Estimates for ideal, clean interfaces

estimated r²SCAN+rVV10 gives LaRu₂(100) deposited on Ta(110) a separation work of 4.3 J m⁻².

estimated r²SCAN+rVV10 gives Cu₃Al(001) deposited on hexagonal Co(0001) a separation work of 3.8 J m⁻².

estimated r²SCAN+rVV10 predicts that Ti₂C(100) deposited on Tl(0001) has a separation work of 1.6 J m⁻².

estimated r²SCAN+rVV10 predicts that PtGe₂(101) deposited on BaZnOS(010) (remark: this method failed a lab check: work of separation) has a separation work of 0.6 J m⁻².

estimated r²SCAN+rVV10 gives Pnnm Zr2Se(110) on Fm-3m Ac(111) a separation work of 2 J m⁻².

estimated r²SCAN+rVV10 predicts that SiS₂(100) deposited on 4H SiC(0001)A has a separation work of 1 J m⁻².

estimated r²SCAN+rVV10 predicts that YSi(001) deposited on Sr₃GeO(010) (remark: this method failed a lab check: work of separation) has a separation work of 1.2 J m⁻².

estimated r²SCAN+rVV10 predicts that Tl(0001) deposited on MgMoN₂(0001) (remark: this method failed a lab check: work of separation) has a separation work of 1.5 J m⁻².

estimated r²SCAN+rVV10 predicts that Imm2 Cu2SnTe3(101) on C2/m In2Ge2O7(010) (remark: this method failed a lab check: work of separation) has a separation work of 1 J m⁻².

estimated r²SCAN+rVV10 predicts that Nb₂C(100) deposited on Ti₂O(0001) has a separation work of 4.3 J m⁻².

estimated r²SCAN+rVV10 predicts that Pm-3m ScRh3(100) on Pm-3m ZrRu(100) has a separation work of 5.4 J m⁻².

estimated r²SCAN+rVV10 gives a NiAl(110)/FeSi-structured RhSi(110) stack (remark: this method has passed no lab check, and failed one on pairs that react) an ideal work of separation (W_sep) of 2.8 J m⁻².

estimated r²SCAN+rVV10 gives CuZn(110) on Ta2C(0001) (anti-CdI2 structure) (remark: this method has passed no lab check, and failed one on pairs that react) an ideal work of separation (W_sep) of 4.1 J m⁻².

estimated r²SCAN+rVV10 predicts that monoclinic Ga₂O₃(100) deposited on rhombohedral CuAlO₂(01-12) has a separation work of 1.4 J m⁻².

estimated r²SCAN+rVV10 gives WC(11-20) deposited on Hf₃Al₃C₅(0001) a separation work of 3.9 J m⁻².

estimated r²SCAN+rVV10 predicts that Ta(110) on CeO2(111) (fluorite structure) (remark: this method failed a lab check: a work of adhesion's change between two substrates) has an ideal work of separation (W_sep) of 3.2 J m⁻².

estimated r²SCAN+rVV10 gives Ba₃In₂O₆(001) deposited on SrHfO₃(010) a separation work of 2.7 J m⁻².

estimated r²SCAN+rVV10 predicts that Nb₅N₆(0001) deposited on V₂AlC(0001) has a separation work of 2.4 J m⁻².

estimated r²SCAN+rVV10 gives Ni₂Si(001) deposited on Tc(10-11) a separation work of 5 J m⁻².

estimated r²SCAN+rVV10 gives P63/mmc Re(10-10) on Pnma Sr2Si(100) (remark: this method failed a lab check: work of separation) a separation work of 2 J m⁻².

estimated r²SCAN+rVV10 gives Dy(0001) deposited on NiBr₂(0001) (remark: this method failed a lab check: work of separation) a separation work of 1.1 J m⁻².

estimated r²SCAN+rVV10 gives PrH₂(110) deposited on ZrTe₃(10-1) a separation work of 1.6 J m⁻².

estimated r²SCAN+rVV10 gives Nb₅B₆(010) deposited on HfSi(001) a separation work of 3.9 J m⁻².

estimated r²SCAN+rVV10 gives ZnGeN₂(010) deposited on Cu₂ZnSnS₄(100) a separation work of 0.9 J m⁻².

estimated r²SCAN+rVV10 predicts that AlB2-type YSi₂(10-11) deposited on BaCu₂Se₂(100) (remark: this method failed a lab check: work of separation) has a separation work of 1.8 J m⁻².

estimated r²SCAN+rVV10 predicts that CuMnAs(100) deposited on AlInAs₂(100) [zincblende (110)] (remark: this method failed a lab check: work of separation) has a separation work of 1.2 J m⁻².

estimated r²SCAN+rVV10 predicts that MgGeP₂(100) deposited on SrCO₃(001) has a separation work of 0.2 J m⁻².

estimated r²SCAN+rVV10 gives V₃Sb(111) deposited on LaH₂(111) a separation work of 2.5 J m⁻².

estimated r²SCAN+rVV10 predicts that I4/mmm NbPd3(101) on R-3m SrSn2As2(0001) has a separation work of 2.4 J m⁻².

estimated r²SCAN+rVV10 predicts that As(0001) deposited on FeSi₂(110) (remark: this method failed a lab check: work of separation) has a separation work of 1.1 J m⁻².

estimated r²SCAN+rVV10 predicts that a Sr(111)/B-terminated aluminium diboride-structured YB₂(0001) stack (remark: this method has passed no lab check, and failed one on pairs that react) has an ideal work of separation (W_sep) of 3.2 J m⁻².

estimated r²SCAN+rVV10 gives P63/mmc Ta2AlC(0001) on Cmcm ZrSi2(010) a separation work of 5.4 J m⁻².